interface of KNbO₃ with AgTaₓNb₁₋ₓO₃ (x = 0.5), coherently strained to (001)-oriented BaHf₀.₂₅Ti₀.₇₅O₃ / an ML model of a dielectric-dependent hybrid+SOC (remark: this method failed a lab check) / CBM of AgTa₀.₅Nb₀.₅O₃ relative to KNbO₃ 0.3 eV
interface of β-Ga₂O₃ with β-Al₁.₂₅In₀.₅Ga₀.₂₅O₃, coherently strained to (010)-oriented β-Al₀.₇₅In₀.₅Ga₀.₇₅O₃ / an ML model of a dielectric-dependent hybrid+SOC (remark: this method failed a lab check) / CBM of β-Al₁.₂₅In₀.₅Ga₀.₂₅O₃ relative to β-Ga₂O₃ 0.5 eV
interface of LaGaO₃ with PbSnO₃, coherently strained to (001)-oriented NdGaO₃ / an ML model of a dielectric-dependent hybrid+SOC (remark: this method failed a lab check) / CBM of PbSnO₃ relative to LaGaO₃ -2.0 eV
interface of β-AlGaO₃ with β-(AlₓGa₁₋ₓ)₂O₃ (x = 0.75), coherently strained to (001)-oriented β-AlIn₀.₅Ga₀.₅O₃ / an ML model of a dielectric-dependent hybrid+SOC (remark: this method failed a lab check) / CBM of β-Al₁.₅Ga₀.₅O₃ relative to β-AlGaO₃ 0.4 eV
interface of PbTiO₃ with LaGaₓSc₁₋ₓO₃ (x = 0.5), coherently strained to (001)-oriented KTaO₃ / an ML model of a dielectric-dependent hybrid+SOC (remark: this method failed a lab check) / CBM of LaGa₀.₅Sc₀.₅O₃ relative to PbTiO₃ 3.1 eV
interface of SrSnₓTi₁₋ₓO₃ (x = 0.75) with PbTiO₃, coherently strained to (001)-oriented Ba₀.₅Pb₀.₅Ti₀.₂₅Ge₀.₇₅O₃ / an ML model of a dielectric-dependent hybrid+SOC (remark: this method failed a lab check) / CBM of PbTiO₃ relative to SrSn₀.₇₅Ti₀.₂₅O₃ -1.4 eV
interface of SrZrO₃ with KTaO₃, coherently strained to (001)-oriented SrTiO₃ / an ML model of a dielectric-dependent hybrid+SOC (remark: this method failed a lab check) / CBM of KTaO₃ relative to SrZrO₃ -1.9 eV
SrTiO3/KTa0.75Sb0.25O3 on SrTiO3(001) / an ML model of a dielectric-dependent hybrid+SOC (remark: this method failed a lab check) / CBM of KTa₀.₇₅Sb₀.₂₅O₃ relative to SrTiO₃ 0.1 eV
β-Al0.5In0.25Ga1.25O3/β-Al0.5Ga1.5O3 on β-Al0.75Ga1.25O3(001) / an ML model of a dielectric-dependent hybrid+SOC (remark: this method failed a lab check) / CBM of β-Al₀.₅Ga₁.₅O₃ relative to β-Al₀.₅In₀.₂₅Ga₁.₂₅O₃ 0.3 eV
interface of β-Al₀.₇₅In₀.₅Ga₀.₇₅O₃ with β-Al₁.₅In₀.₂₅Ga₀.₂₅O₃, coherently strained to (010)-oriented β-AlIn₀.₅Ga₀.₅O₃ / an ML model of a dielectric-dependent hybrid+SOC (remark: this method failed a lab check) / CBM of β-Al₁.₅In₀.₂₅Ga₀.₂₅O₃ relative to β-Al₀.₇₅In₀.₅Ga₀.₇₅O₃ 1.0 eV
interface of SrSnO₃ with KTaO₃, coherently strained to (001)-oriented NaNbO₃ / an ML model of a dielectric-dependent hybrid+SOC (remark: this method failed a lab check) / CBM of KTaO₃ relative to SrSnO₃ -0.6 eV
interface of β-Al₀.₂₅In₀.₂₅Ga₁.₅O₃ with β-Al₀.₇₅In₀.₅Ga₀.₇₅O₃, coherently strained to (010)-oriented β-Al₀.₇₅Ga₁.₂₅O₃ / an ML model of a dielectric-dependent hybrid+SOC (remark: this method failed a lab check) / CBM of β-Al₀.₇₅In₀.₅Ga₀.₇₅O₃ relative to β-Al₀.₂₅In₀.₂₅Ga₁.₅O₃ -0.1 eV
β-Al0.75In0.25GaO3/β-Al0.5In0.25Ga1.25O3 on β-Al1.25In0.5Ga0.25O3(−201) / an ML model of a dielectric-dependent hybrid+SOC (remark: this method failed a lab check) / CBM of β-Al₀.₅In₀.₂₅Ga₁.₂₅O₃ relative to β-Al₀.₇₅In₀.₂₅GaO₃ -0.2 eV
interface of LaₓY₁₋ₓScO₃ (x = 0.5) with CaSnO₃, coherently strained to (001)-oriented LSAT / an ML model of a dielectric-dependent hybrid+SOC (remark: this method failed a lab check) / CBM of CaSnO₃ relative to La₀.₅Y₀.₅ScO₃ -2.0 eV
interface of β-Al₀.₅In₀.₂₅Ga₁.₂₅O₃ with β-(AlₓGa₁₋ₓ)₂O₃ (x = 0.375), coherently strained to (010)-oriented β-Al₁.₅In₀.₂₅Ga₀.₂₅O₃ / an ML model of a dielectric-dependent hybrid+SOC (remark: this method failed a lab check) / CBM of β-Al₀.₇₅Ga₁.₂₅O₃ relative to β-Al₀.₅In₀.₂₅Ga₁.₂₅O₃ 0.6 eV
interface of BiScO₃ with BaTiₓGe₁₋ₓO₃ (x = 0.25), coherently strained to (001)-oriented CaZr₀.₅Hf₀.₅O₃ / an ML model of a dielectric-dependent hybrid+SOC (remark: this method failed a lab check) / CBM of BaTi₀.₂₅Ge₀.₇₅O₃ relative to BiScO₃ -1.3 eV
interface of SrSnO₃ with YInO₃, coherently strained to (001)-oriented YInO₃ / an ML model of a dielectric-dependent hybrid+SOC (remark: this method failed a lab check) / CBM of YInO₃ relative to SrSnO₃ 1.3 eV
interface of β-Al₀.₂₅In₀.₅Ga₁.₂₅O₃ with β-(AlₓGa₁₋ₓ)₂O₃ (x = 0.375), coherently strained to (001)-oriented β-In₀.₂₅Ga₁.₇₅O₃ / an ML model of a dielectric-dependent hybrid+SOC (remark: this method failed a lab check) / CBM of β-Al₀.₇₅Ga₁.₂₅O₃ relative to β-Al₀.₂₅In₀.₅Ga₁.₂₅O₃ 0.7 eV
interface of β-(AlₓGa₁₋ₓ)₂O₃ (x = 0.375) with β-Al₁.₂₅In₀.₂₅Ga₀.₅O₃, coherently strained to (010)-oriented β-Y₂O₃ / an ML model of a dielectric-dependent hybrid+SOC (remark: this method failed a lab check) / CBM of β-Al₁.₂₅In₀.₂₅Ga₀.₅O₃ relative to β-Al₀.₇₅Ga₁.₂₅O₃ 0.1 eV
interface of β-(AlₓGa₁₋ₓ)₂O₃ (x = 0.375) with β-(AlₓGa₁₋ₓ)₂O₃ (x = 0.75), coherently strained to (010)-oriented β-AlGaO₃ / an ML model of a dielectric-dependent hybrid+SOC (remark: this method failed a lab check) / CBM of β-Al₁.₅Ga₀.₅O₃ relative to β-Al₀.₇₅Ga₁.₂₅O₃ 0.7 eV
interface of K₀.₅Ag₀.₅Ta₀.₅Nb₀.₅O₃ with SrSnO₃, coherently strained to (001)-oriented NdScO₃ / an ML model of a dielectric-dependent hybrid+SOC (remark: this method failed a lab check) / CBM of SrSnO₃ relative to K₀.₅Ag₀.₅Ta₀.₅Nb₀.₅O₃ 0.5 eV
interface of Sr₀.₅Pb₀.₅Zr₀.₂₅Sn₀.₇₅O₃ with CaSnO₃, coherently strained to (001)-oriented SrTiO₃ / an ML model of a dielectric-dependent hybrid+SOC (remark: this method failed a lab check) / CBM of CaSnO₃ relative to Sr₀.₅Pb₀.₅Zr₀.₂₅Sn₀.₇₅O₃ -0.5 eV
interface of β-Al₁.₅In₀.₂₅Ga₀.₂₅O₃ with β-(AlₓGa₁₋ₓ)₂O₃ (x = 0.625), coherently strained to (−201)-oriented β-Ga₂O₃ / an ML model of a dielectric-dependent hybrid+SOC (remark: this method failed a lab check) / CBM of β-Al₁.₂₅Ga₀.₇₅O₃ relative to β-Al₁.₅In₀.₂₅Ga₀.₂₅O₃ 0.0 eV
interface of PbHfO₃ with LaAlₓIn₁₋ₓO₃ (x = 0.5), coherently strained to (001)-oriented CaZrO₃ / an ML model of a dielectric-dependent hybrid+SOC (remark: this method failed a lab check) / CBM of LaAl₀.₅In₀.₅O₃ relative to PbHfO₃ 2.2 eV